Surrogate-model predictions

Substitutional Al on the Hf site paired with the Sr-on-Hf substitution at nearest-neighbour distance in HfO2 (space group Pca21) was studied in surrogate HSE06 (remark: shallow levels aren't counted), where its transition level for 0/-1 relative to the VBM equals 0.97 eV.